A machine-learned model estimated all of the following values to approximate the stated functional; they are not calculations or measurements. Some random noise has been added.

Property: relaxed separation energy per unit area; system: the Pd(001)-on-ZrO2(101) (tetragonal zirconia type) interface carrying a sheet density of 7.7e14 C atoms per cm² (remark: not checked against measurements); surrogate DFT (r2SCAN) value: 0.58 J/m^2.
For γ-LiAlO2-type LiAlO2(100) covered first with a sheet density of 4.2e14 C atoms per cm² and then with CoAl(110) (remark: this method failed a lab check: a work of adhesion's change between two substrates), the relaxed work of adhesion at the surrogate r²SCAN+rVV10 level of theory is 0.62 J/m^2.
For Al3Sc(111) bonded to FeB-type HfSi(210) with Zr at a coverage of 0.88 ML in between (remark: this method has passed no lab check, and failed one on pairs that react), surrogate r²SCAN+rVV10 gives the relaxed adhesion energy (work per area to split the interface, minimized over which surface keeps the impurity) as 2.7 J/m^2.
The work of separation (relaxed, with the impurity staying on whichever surface gives the lower energy) obtained with surrogate DFT (r2SCAN) for the Sb(0001)/wurtzite-type AlN(11-20) stack with 2.8 atoms of B per square nanometre between the layers (remark: not checked against measurements) is about 0.5 J/m^2.
According to surrogate r²SCAN+rVV10, the relaxed film-substrate work of separation for the Ba(110)/tungsten carbide-type MoC(10-10) interface after the addition of Cl at 2.33 monolayer coverage (remark: this method has passed no lab check, and failed one on pairs that react) equals 1.2 J/m^2.
Question: For Pt(001) in contact with thortveitite-type Y2Si2O7(110) across an interface containing Cl at a dose of 1.1e15 cm^-2 (remark: this method failed a lab check: a work of adhesion's change between two substrates), what is the interfacial work of separation in surrogate r²SCAN+rVV10? Answer: 0.7 J/m^2.
The surrogate DFT (r2SCAN) result for the separation energy per unit area (after relaxation, impurity kept on the side that minimizes the energy) of the Ba(110)/Zr-terminated aluminium diboride-type ZrB2(0001) boundary decorated with 12.5 atoms/nm² of S (remark: not checked against measurements) is 2.76 J/m^2.
The table lists the surrogate r²SCAN+rVV10 relaxed separation energy per unit area for B-terminated aluminium diboride-type TaB2(0001) coated with Al(111), with 5.2e14 atoms/cm² of Mg at the boundary (remark: this method has passed no lab check, and failed one on pairs that react) as 1.9 J/m^2.
Applied to a layer of Ag(111) on a substrate of Al2O3(0001) (corundum type) with 0.58 ML of C sandwiched between them (remark: not checked against measurements), surrogate DFT (r2SCAN) gives the relaxed work of separation (cost per unit area of detaching the film, with the impurity on the more favourable face) as about 0.7 J/m^2.
